## Li1 Na1 Te1 (P4/nmm)
ML-r2SCAN results
vibrational free energy F_vib at T = 200 K: 4.6 meV/atom

## K3MnF8 (R-3)
ML-r2SCAN+U results
vibrational free energy F_vib at T = 200 K: 26.3 meV/atom

## Dy1 Ge2 Pt2 (I4/mmm)
ML-r2SCAN results
vibrational free energy F_vib at T = 200 K: -13.0 meV/atom

## Ag2 Br6 S1 (P21/c)
ML-r2SCAN+rVV10 results
vibrational free energy F_vib at T = 200 K: -22.1 meV/atom

## Ge5 La8 Te1 (I-4)
ML-r2SCAN results
vibrational free energy F_vib at T = 200 K: -18.8 meV/atom

## ordered FeAs0.875P0.125 (P21/c)
ML-r2SCAN results
vibrational free energy F_vib at T = 200 K: 21.4 meV/atom

## O9 P3 Tm1 (Cc)
ML-r2SCAN results
vibrational free energy F_vib at T = 200 K: 86.9 meV/atom

## Cl2 Ni3 O10 Se4 (C2/m)
ML-r2SCAN+U results
vibrational free energy F_vib at T = 200 K: 47.4 meV/atom

## MgMnHfSe4 (Imma)
ML-r2SCAN results
vibrational free energy F_vib at T = 200 K: -2.1 meV/atom

## Am1 Br14 Rb4 Te2 (P21212)
ML-r2SCAN+rVV10 results
vibrational free energy F_vib at T = 200 K: -32.4 meV/atom

## Bi4 Se2 Te1 (R-3m)
ML-r2SCAN results
vibrational free energy F_vib at T = 200 K: -31.4 meV/atom

## Ca6NbN5 (P63/mcm)
ML-r2SCAN results
vibrational free energy F_vib at T = 200 K: 40.0 meV/atom

## Li1 S8 W2 Y1 (P2/c)
ML-r2SCAN results
vibrational free energy F_vib at T = 200 K: 21.9 meV/atom

## O12 S3 Sm2 (Pba2)
ML-r2SCAN results
vibrational free energy F_vib at T = 200 K: 79.9 meV/atom

## ordered Sc0.5Al0.5N (P63mc)
ML-r2SCAN results
vibrational free energy F_vib at T = 200 K: 78.8 meV/atom

## LiZr2N2H11 (P21/c)
ML-r2SCAN+rVV10 results
vibrational free energy F_vib at T = 200 K: 186.4 meV/atom